Estimated by a model fitted to DFT

With surrogate r2SCAN+rVV10, we obtain for Ta(110) (Im-3m)/SrZn₂P₂(0001) (P-3m1) (remark: this method failed a lab check: work of separation) a work of separation of 2.5 J/m².